CrSi3 (space group P6222) by ML-DFT (r2SCAN) => electronic dielectric permittivity ε$_{el}$ (r2SCAN meta-GGA) 29.1
CdBe$_4$Te$_5$ (space group I$\bar{4}$m2) by ML-r²SCAN and r²SCAN+rVV10 => ε$_s$ 8.9